Estimates, from a fitted model

ML-estimated thermal conductivity [W/(m K)]
Zn$_{2}$Mg(AsO$_{4}$)$_{2}$: 2.59
LaAgSe$_{2}$: 0.92
Na2NiAs: 8.4
LaBPb$_{4}$C$_{2}$O$_{11}$: 0.89
Ca$_{3}$Cd$_{3}$Ag$_{3}$As$_{5}$: 1.21
Cs2GdGaSi4O12 [C2/c]: 1.99
ZnCS$_{3}$: 1.66
TeCl$_{2}$ (tellurium dichloride): 1.22